Rough figures, taken from calculations and perturbed at random.

The approximate HSE06 result for the segregation energy from bulk InP of Se in place of As or P at the interface of In0.5Al0.5As on InP(001) (1.43×10¹⁴ per cm²) is about 0.05 eV.
The energy change on moving the impurity from bulk silicon to the interface that approximate r²SCAN assigns to C incorporated on Ge or Si sites at the boundary between the Si0.5Ge0.5 layer and the underlying Si(001) (at a coverage of 1.69 × 10¹⁴ atoms cm⁻²) (remark: the alloy is an ordered stand-in) is about -0.09 eV.
For the Si0.5Ge0.5/Si(111) heterojunction with O incorporated interstitially at the interface (at a coverage of 1.95 × 10¹⁴ atoms cm⁻²) (remark: the alloy is an ordered stand-in), approximate HSE06 gives the segregation energy from bulk Si0.5Ge0.5 as about -0.05 eV.
Within the approximate HSE06 approximation, the segregation energy from bulk Al0.5Ga0.5As for germanium substituted for aluminum or gallium at the interface between Al0.5Ga0.5As and the GaAs(001) substrate (at a coverage of 1.56 × 10¹⁴ atoms cm⁻²) takes the value 0.03 eV.
At the approximate r²SCAN level, the segregation energy from bulk Si0.75Ge0.25 for Zn incorporated on Ge or Si sites at the boundary between the Si0.75Ge0.25 layer and the underlying Si(001) (at a coverage of 1.69 × 10¹⁴ atoms cm⁻²) (remark: the alloy is an ordered stand-in) is 0.0 eV.
If you need the energy change on moving the impurity from bulk silicon to the interface for H as an interstitial at the interface of Si on Si0.75Ge0.25(001) (0.83×10¹⁴ per cm²) (remark: the alloy is an ordered stand-in), approximate r²SCAN gives about 0.01 eV.
If you need the energy change on moving the impurity from bulk silicon to the interface for Be incorporated on Ge or Si sites at the boundary between the Si0.5Ge0.5 layer and the underlying Si(111) (at a coverage of 1.95 × 10¹⁴ atoms cm⁻²) (remark: the alloy is an ordered stand-in), approximate r²SCAN gives about -0.60 eV.
The predicted segregation energy from bulk GaAs for O incorporated on the As sublattice at the Al0.5Ga0.5As-on-GaAs(001) interface (at a coverage of 0.78 × 10¹⁴ atoms cm⁻²), using approximate r²SCAN, is about -1.09 eV.
For the energy change on moving the impurity from bulk germanium to the interface of Br_i at the Ge/Si(001) heterointerface (at a coverage of 0.84 × 10¹⁴ atoms cm⁻²), approximate r²SCAN yields about 0.0 eV.
Within approximate HSE06, the segregation energy from bulk Si0.75Ge0.25 for Pb in place of Ge or Si at the interface of Si0.75Ge0.25 on Si(110) (1.19×10¹⁴ per cm²) (remark: the alloy is an ordered stand-in) comes to 0.0 eV.
For the energy change on moving the impurity from bulk silicon to the interface of the Si0.5Ge0.5/Si(111) heterojunction with Li incorporated interstitially at the interface (at a coverage of 0.65 × 10¹⁴ atoms cm⁻²) (remark: the alloy is an ordered stand-in), approximate r²SCAN yields 0.02 eV.
With approximate HSE06, the segregation energy from bulk In0.5Ga0.5As for S incorporated on the As sublattice at the In0.5Al0.5As-on-In0.5Ga0.5As(001) interface (at a coverage of 1.44 × 10¹⁴ atoms cm⁻²) is about 0.0 eV.
For a system consisting of Tl incorporated on Ge or Si sites at the boundary between the Si0.5Ge0.5 layer and the underlying Si(110) (at a coverage of 0.6 × 10¹⁴ atoms cm⁻²) (remark: the alloy is an ordered stand-in), the approximate r²SCAN energy change on moving the impurity from bulk silicon to the interface is -0.18 eV.
Going by approximate r²SCAN, the energy change on moving the impurity from bulk germanium to the interface for Cu_i at the Ge/Si(110) heterointerface (at a coverage of 1.59 × 10¹⁴ atoms cm⁻²) (remark: another sort of site lies lower) should be about -0.5 eV.
For the segregation energy from bulk GaAs for sulfur substituted for arsenic or phosphorus at the interface between In0.5Ga0.5P and the GaAs(001) substrate (at a coverage of 1.56 × 10¹⁴ atoms cm⁻²), the approximate HSE06 value is -0.2 eV.
